crystal & space group & system & theory & remark & result \\
\hline
Ba2LaInS5 & Cmc21 & - & ML-r²SCAN+rVV10 & - & elastic modulus (E) 58 GPa \\
Zr4NbAg2Pd9Rh & P1 & - & ML-r2SCAN & - & ε$_{2}$^inter(1.5 eV) 24.9 \\
CaNb$_{2}$TiN$_{4}$ & Imma & - & ML-r2SCAN & - & electronic DOS g(E$_{F}$) 0.364 per eV per atom \\
Ge4SSe3 & R3m & neutral Ge vacancy, Ge-rich & ML-r²SCAN+rVV10 & - & unrelaxed defect formation energy 0.433 eV \\
Zr5Sb & Cmmm & - & ML-r2SCAN & - & spectral reflectance R(λ) at 450 nm 52.0 % \\
CdSc$_{4}$As$_{4}$S(02-21) surface & R3m & from the bulk band edges & ML-HSE06 & - & electron affinity 3.90 eV \\
In$_{3}$CuSn$_{12}$ & P4/mmm & - & ML-r2SCAN & - & imaginary part of the dielectric constant at a wavelength of 633 nm 22.5 \\
Mg$_{4}$In$_{4}$Ag$_{5}$Rh$_{5}$ & P-6m2 & - & ML-r2SCAN & - & CIELAB lightness 79.1 \\
ZnBF$_{6}$ & Immm & - & ML-r2SCAN & - & solar absorptance of an opaque sample 76.1 % \\
NpO$_{2}$ (neptunium dioxide) & Fm-3m & - & ML-r2SCAN & - & splitting between the top valence band and the next same-spin band 0.026 eV \\
Ba$_{3}$Y$_{2}$O$_{5}$Br$_{2}$ & I4/mmm & - & ML-r²SCAN shifted to the HSE06 gap & - & long-wavelength birefringence 0.0131 \\
C5Pd4Au & P2/m & - & ML-r2SCAN & - & imaginary part of the dielectric constant at a wavelength of 633 nm 14.6 \\
amorphous Hf40Sc23Si19Nb18 oxide & - & - & ML-r²SCAN with HSE06's shift & a learned potential made the glass; this method failed a lab check & n at 633 nm 2.007 \\
aluminum tantalum silicon oxide glass (Ta/(Al+Ta+Si) = 0.28, Si/(Al+Ta+Si) = 0.05) & - & - & ML-r²SCAN with HSE06's shift & a learned potential made the glass; this method failed a lab check & n at 633 nm 1.815 \\
Ga$_{2}$LuCrO$_{6}$ & R3 & - & ML-r²SCAN+U and HSE06 & - & highest e$_{31}$,f under substrate clamping 0.85 C/m² \\
Fm-3m LaN(100) on Pn-3m SiC2N4(100) & - & - & ML-r²SCAN+rVV10 & - & interface dipole (ID) -3.18 eV \\